| Compound | Space group | System | Theory | Remark | Result |
|---|---|---|---|---|---|
| tetragonal MgPd2In | P4/mmm, no. 123 | (1 0 2) facet | ML-r2SCAN | - | vacuum work function 4.34 eV |
| melt-quenched amorphous MgGeOxNy (Mg:Ge = 56:44, O:N = 61:39) | - | - | ML-HSE06 | a learned potential made the glass | estimated band gap (tail states included) 3.49 eV |
| Cs2NaIr(CN)6 | Fm-3m | - | ML-r2SCAN | - | bulk elastic modulus 29.9 GPa |
| trigonal MgBr2 (0001)/wurtzite-stannite Cu2HgSiS4 (010) stack | - | - | ML-r2SCAN+rVV10 | this method failed a lab check | work of interfacial separation 0.21 J m⁻² |
| melt-quenched amorphous SiAlCaOxNy (Si:Al:Ca = 50:35:15, O:N = 61:39) | - | - | ML-r2SCAN with HSE06's shift | a learned potential made the glass; this method failed a lab check | estimated Tauc-plot optical bandgap 5.18 eV |
| cubic Ir | Fm-3m, no. 225 | isolated Si solute atom | ML-r2SCAN | - | dissolution energy from the elemental solute -0.43 eV |
| Ni (100)/single-layer h-BN | - | - | ML-r2SCAN+rVV10 with HSE06 band edges | this method failed a lab check | n-type SBH 2.19 eV |
| hexagonal Cu3Sn2Bi | P-62m, no. 189 | (20-21) facet | ML-r2SCAN | - | surface energy γ 0.66 J m⁻² |
| Bi4MgSe7 | P-3m1 | - | ML-r2SCAN+rVV10 | - | bulk elastic modulus 36.3 GPa |
| amorphous Zr0.8Hf0.2S1.22N0.52 on a Ge substrate | - | - | ML-r2SCAN with hybrid band edges | a learned potential made the glass; this method failed a lab check | conduction band offset (Zr0.8Hf0.2S1.22N0.52 relative to Ge) 1.17 eV |
| crystalline Nb3Ca on amorphous HfO2 | - | - | ML-r2SCAN | a learned potential made the glass | unrelaxed W_sep 3.27 J m⁻² |
| hexagonal EuCd3 | P63/mmc, no. 194 | Cd vacancy migration, path: the easiest | ML-r2SCAN on a learned potential's paths | - | migration energy 0.36 eV |
| InAs/In0.125Al0.75Ga0.125As0.6875Sb0.3125 heterostructure, (110) orientation, at the in-plane lattice constant of InP | - | - | ML-HSE06 + SOC | this method failed a lab check | valence-band offset (InAs minus In0.125Al0.75Ga0.125As0.6875Sb0.3125) 0.21 eV |
| Zr | P6/mmm | dilute Y solute | ML-r2SCAN | - | dissolution energy from the elemental solute 0.31 eV |
| melt-quenched amorphous Ga0.1Te0.68Se0.22 | - | - | ML-r2SCAN+rVV10 | a learned potential made the glass | formation energy E_f -0.04 eV/atom |
| Cu | Fm-3m | dilute Mg solute | ML-r2SCAN | - | dissolution energy from the elemental solute 0.07 eV |